formula  space group  system  functional  remark  result
Ca3 Se4 Sn1  P4/mmm, No. 123  substitutional ytterbium impurity at the calcium site (Yb_Ca), in the growth environment that most promotes this defect  ML-r2SCAN+rVV10 with HSE06 band edges  further charges may be stable  defect formation enthalpy with the Fermi energy at midgap 0.02 eV
Cd1 P4 Si2 Zn1  I-4, No. 82  hydrogen at an interstitial site (H_i)  an ML model of the study of a defect (r2SCAN, against HSE06's band edges)  further charges may be stable  mid-gap defect formation energy in the most favourable chemical-potential limit 1.55 eV
sodium orthoplumbate  P-1, No. 2  oxygen vacancy (V_O), in the growth environment that most promotes this defect  ML-r2SCAN with HSE06 band edges  further charges may be stable  defect formation enthalpy with the Fermi energy at midgap 0.19 eV
Ca1 P2  P21/c, No. 14  calcium vacancy (V_Ca), in the growth environment that most promotes this defect  ML-r2SCAN with HSE06 band edges  further charges may be stable  defect formation enthalpy with the Fermi energy at midgap 1.33 eV
CsPd2Te3  R-3m  interstitial H  an ML model of the study of a defect (r2SCAN, against HSE06's band edges)  further charges may be stable  mid-gap defect formation energy in the most favourable chemical-potential limit 1.43 eV
Mg1 Te4 Zn3  P-43m, No. 215  hydrogen at an interstitial site (H_i)  an ML model of the study of a defect (r2SCAN+rVV10, against HSE06's band edges)  further charges may be stable  mid-gap defect formation energy in the most favourable chemical-potential limit 1.98 eV
O36 Pb1 Si17  I-4, No. 82  lead self-interstitial (Pb_i), in the growth environment that most promotes this defect  ML-r2SCAN with HSE06 band edges  further charges may be stable  defect formation enthalpy with the Fermi energy at midgap 1.70 eV
Mg2Cd3Se5  I-4m2  Bi on Cd's site, in the growth that favours it most  ML-r2SCAN+rVV10 with HSE06 band edges  further charges may be stable  defect formation enthalpy with the Fermi energy at midgap 0.69 eV
Cd1 Li2 Se2 Si1 Te2  C2, No. 5  substitutional indium impurity at the silicon site (In_Si)  an ML model of the study of a defect (r2SCAN, against HSE06's band edges)  further charges may be stable  mid-gap defect formation energy in the most favourable chemical-potential limit 0.26 eV
S1 Te1 Zn2  R3m, No. 160  sulfur self-interstitial (S_i), in the growth environment that most promotes this defect  ML-r2SCAN+rVV10 with HSE06 band edges  further charges may be stable  defect formation enthalpy with the Fermi energy at midgap 2.14 eV
MgCd2Te3  Cc  Li on Mg's site, in the growth that favours it most  ML-r2SCAN+rVV10 with HSE06 band edges  further charges may be stable  defect formation enthalpy with the Fermi energy at midgap 0.20 eV
Pd1 Sb1 Sc1  F-43m, No. 216  substitutional oxygen impurity at the antimony site (O_Sb), in the growth environment that most promotes this defect  ML-r2SCAN with HSE06 band edges  further charges may be stable  defect formation enthalpy with the Fermi energy at midgap 4.65 eV
Ca6 Na2 O15 Si4  P2/c, No. 13  substitutional gallium impurity at the sodium site (Ga_Na), in the growth environment that most promotes this defect  ML-r2SCAN with HSE06 band edges  further charges may be stable  defect formation enthalpy with the Fermi energy at midgap 1.46 eV
lanthanum disilicate  C2/m, No. 12  substitutional nitrogen impurity at the oxygen site (N_O), in the growth environment that most promotes this defect  ML-r2SCAN with HSE06 band edges  further charges may be stable  defect formation enthalpy with the Fermi energy at midgap 1.54 eV
indium antimonide  P63mc, No. 186  zinc at an interstitial site (Zn_i), in the growth environment that most promotes this defect  ML-r2SCAN+rVV10 with HSE06 band edges  further charges may be stable  defect formation enthalpy with the Fermi energy at midgap 1.24 eV
Zn2TiO4  P4322  N on O's site, in the growth that favours it most  ML-r2SCAN with HSE06 band edges  further charges may be stable  defect formation enthalpy with the Fermi energy at midgap 2.13 eV